Surrogate-model predictions

ML-HSE06 run on cubic Y2O3 (Ia-3), Mg on Y's site next to Se on O's site finished: binding energy (positive if they attract) (between neutral defects) = 1.75 eV
ML-predicted HSE06 run on monoclinic zirconium dioxide, copper interstitial complexed with a barium atom occupying a zirconium lattice site finished: binding energy (positive if they attract) (between neutral defects) = 4.95 eV
ML-HSE06 run on 4H-SiC (P63mc), Ge on C's site next to vanadium (V, which isn't a vacancy) on Si's site finished: binding energy (positive if they attract) (between neutral defects) = 0.56 eV
ML-HSE06 run on monoclinic hafnia (No. 14), yttrium atom occupying a hafnium lattice site complexed with a bromine atom occupying an oxygen lattice site finished: binding energy (positive if they attract) (Fermi level at the conduction band's bottom) = 0.21 eV
ML-HSE06 run on hexagonal La2O3 (P-3m1), Ga on La's site next to a vacancy of La finished: binding energy (positive if they attract) (Ga_La(-2) + v_La(-3) → Ga_La–v_La(-5)) = -0.39 eV
ML-estimated HSE06 run on boron nitride (No. 216), silicon atom occupying a boron lattice site complexed with a carbon atom occupying a boron lattice site finished: binding energy (positive if they attract) (C_B(-1) + Si_B(-1) → C_B–Si_B(-2)) = 1.31 eV
ML-estimated HSE06 run on β-silicon nitride, oxygen interstitial complexed with an yttrium atom occupying a silicon lattice site finished: binding energy (positive if they attract) (Y_Si(0) + O_i(0) → Y_Si–O_i(0)) = 1.24 eV
ML-predicted HSE06 run on romarchite (stannous oxide), scandium atom occupying a tin lattice site complexed with an indium atom occupying a tin lattice site finished: binding energy (positive if they attract) (In_Sn(-1) + Sc_Sn(-1) → In_Sn–Sc_Sn(-2)) = -0.21 eV
surrogate HSE06 run on gallium(III) nitride, yttrium atom occupying a gallium lattice site complexed with a cadmium atom occupying a gallium lattice site finished: binding energy (positive if they attract) (Cd_Ga(0) + Y_Ga(0) → Cd_Ga–Y_Ga(0)) = 0.04 eV
estimated HSE06 run on beta-gallium(III) oxide (No. 12), copper interstitial complexed with a scandium atom occupying a gallium lattice site finished: binding energy (positive if they attract) (Fermi level at mid-gap) = 0.14 eV
ML-predicted HSE06 run on molybdenite (molybdenum disulphide) (No. 194), sodium interstitial complexed with a rhenium atom occupying a molybdenum lattice site finished: binding energy (positive if they attract) (between neutral defects) = -0.04 eV
ML-predicted HSE06 run on cubic indium(III) oxide, boron atom occupying an indium lattice site complexed with an arsenic atom occupying an oxygen lattice site finished: binding energy (positive if they attract) (between neutral defects) = 1.53 eV
ML-predicted HSE06 run on alpha-quartz silicon dioxide, hydrogen interstitial complexed with a vacancy on the oxygen sublattice finished: binding energy (positive if they attract) (v_O(0) + H_i(+1) → v_O–H_i(+1)) = 0.99 eV
ML-HSE06 run on germanium, single vacancy complexed with a platinum substitutional finished: binding energy (positive if they attract) (Fermi level at the valence band's top) = 1.57 eV
surrogate HSE06 run on alpha-Al2O3 (R-3c), Ge on Al's site next to interstitial Co finished: binding energy (positive if they attract) (Ge_Al(-2) + Co_i(-1) → Ge_Al–Co_i(-3)) = 1.27 eV
ML-estimated HSE06 run on wurtzite AlN (P63mc), Fe on Al's site next to Sn on Al's site finished: binding energy (positive if they attract) (Fe_Al(-1) + Sn_Al(+1) → Fe_Al–Sn_Al(0)) = 0.65 eV
surrogate HSE06 run on HfZrO4 (Pc), Si on O's site next to interstitial H, an ordered alloy finished: binding energy (positive if they attract) (Si_O(-2) + H_i(-1) → Si_O–H_i(-3)) = 0.36 eV
estimated HSE06 run on argutite (germania), gallium atom occupying a germanium lattice site complexed with a calcium atom occupying a germanium lattice site finished: binding energy (positive if they attract) (between neutral defects) = 0.9 eV
ML-HSE06 run on zinc(II) oxide, nitrogen interstitial complexed with a vacancy on the zinc sublattice finished: binding energy (positive if they attract) (Fermi level at the valence band's top) = 3.25 eV
ML-estimated HSE06 run on aluminum arsenide, cobalt interstitial complexed with an indium atom occupying an aluminum lattice site finished: binding energy (positive if they attract) (In_Al(0) + Co_i(0) → In_Al–Co_i(0)) = 0.05 eV
ML-HSE06 run on indium(III) phosphide, oxygen interstitial complexed with a calcium atom occupying an indium lattice site finished: binding energy (positive if they attract) (Ca_In(-1) + O_i(0) → Ca_In–O_i(-1)) = 0.28 eV
ML-estimated HSE06 run on rutile SnO2 (P42/mnm), vacancy of Sn next to interstitial Cr finished: binding energy (positive if they attract) (v_Sn(-3) + Cr_i(+2) → v_Sn–Cr_i(-1)) = 5.97 eV
surrogate HSE06 run on wurtzite beryllia, sodium interstitial complexed with a hydrogen interstitial finished: binding energy (positive if they attract) (H_i(-1) + Na_i(-1) → H_i–Na_i(-2)) = -0.04 eV
ML-HSE06 run on zinc-blende GaP (F-43m), Ge on Ga's site next to Ti on Ga's site finished: binding energy (positive if they attract) (Ge_Ga(+1) + Ti_Ga(-1) → Ge_Ga–Ti_Ga(0)) = 0.39 eV